Wherever a method is named below, the value is a machine-learned estimate of what it would give, not a calculation or measurement. Some random noise has been added.

In the case of B on Si's site next to interstitial Ag in zinc-blende SiGe (F-43m, an ordered alloy), the Eb for neutral pair from neutral constituents (energy cost of separating the pair) from ML-HSE06 is 0.87 eV.
The ML-r2SCAN prediction for the work of adhesion (energy per area to part the interface into relaxed surfaces, leaving the impurity where the energy is lower) of a layer of Au(111) on a substrate of Ta2Si(112) (CuAl2 type) with 0.58 ML of F sandwiched between them (remark: not checked against measurements) is 0.0 J/m2.
According to ML-HSE06, the complex binding energy (energy cost of separating the pair) for neutral defects for the Si–N complex (Si_{Ge}–N_{Ge}) in diamond-cubic germanium (Fd-3m, No. 227) equals 0.1 eV.
The ML-r2SCAN+rVV10 functional places the relaxed separation energy per unit area for Cu(001) deposited over H at a dose of 5.6e14 cm^-2 on ZrO2(-111) (baddeleyite structure) (remark: this method failed a lab check: a work of adhesion's change between two substrates) at about 0.9 J/m2.
System: the Zn/Si(001) interface with a substitutional Mg atom (remark: an idealized interface); functional: ML-r2SCAN; segregation energy: -2.9 eV.
System: interstitial N added to a complex of one vacancy and two P on adjoining lattice sites in diamond-cubic Ge; functional: ML-HSE06; interstitial trapping energy (energy before capture minus energy after, neutral charge states throughout): 2.6 eV.
Note that the ML-HSE06 complex binding energy for neutral pair from neutral constituents (isolated defects minus complex) for the cobalt–molybdenum complex (Co_Ge–Mo_Ge) in α-Ge is 1.4 eV.
Question: For the Pt(001)/Li-terminated LiAlO2(101) (γ-LiAlO2 type) interface after the addition of 5.6e14 P atoms per square centimetre (remark: this method failed a lab check: a work of adhesion's change between two substrates), what is the interfacial work of separation (both surfaces relaxed, impurity retained by the one that binds it more strongly) in ML-r2SCAN+rVV10? Answer: about 1.14 J/m2.
Using ML-HSE06, we find that the complex binding energy (neutral defects, positive = bound) for interstitial Ru next to interstitial Zn in ceria (CeO2) (Fm-3m) is 0.72 eV.
The ML-HSE06 functional places the binding energy (positive if they attract) (between neutral defects) for a Br–Li defect pair (Br<sub>Ge</sub>–Li<sub>i</sub>) in zinc-blende SiGe (F-43m, ordered mixed crystal) at 0.44 eV.
With the ML-r2SCAN+rVV10 functional, the relaxed separation work (lower of the values for leaving the impurity on the film or on the substrate) for the CuZn(110)/N-terminated TaN(0001) (tungsten carbide structure) stack with a sheet density of 4.7e14 O atoms per cm² between the layers (remark: this method has passed no lab check, and failed one on pairs that react) works out to about 1.5 J/m2.
Evaluating the total complex binding energy (summed formation energies of the neutral constituents minus that of the neutral cluster) for a vacancy decorated with one Sn and two Sb on adjacent substitutional sites in elemental silicon-I with ML-HSE06 gives about 4.20 eV.
The ML-r2SCAN+rVV10 number for the relaxed film-substrate work of separation of TiN(001) in contact with VB(111) (CrB type) across an interface containing an amount of N equivalent to 1/4 ML (remark: this method has passed no lab check, and failed one on pairs that react) is 1.3 J/m2.
For a monovacancy with two Bi substituted in its first shell in diamond cubic Si with the Co interstitial attached (remark: all defects neutral), the incremental interstitial binding energy at the ML-HSE06 level of theory is about 1.73 eV.
The short answer is that the ML-r2SCAN segregation energy (energy change on moving the dopant from inside the semiconductor to its most stable interface site) for the Ca (fcc)/Si(001) heterointerface hosting B on the Si sublattice (remark: an idealized interface) is -0.41 eV.
The ML-r2SCAN relaxed work of separation (impurity left on the energetically preferred surface) for O-terminated PdCoO2(0001) (delafossite type) covered first with 0.43 ML of Al and then with Ru(0001) (remark: not checked against measurements) is 2.7 J/m2.
Note on the dopant-decorated vacancy Sb3InV in diamond cubic silicon (Fd-3m): total association energy (energy released when the vacancy and all dopants come together, all species neutral) with ML-HSE06 is 6.6 eV.
For a system consisting of the Li(110)/Nb-terminated NbB2(0001) (aluminium diboride type) interface after the addition of O at a coverage of 1/3 ML (remark: this method has passed no lab check, and failed one on pairs that react), the ML-r2SCAN+rVV10 relaxed interfacial work of separation is about 2.5 J/m2.
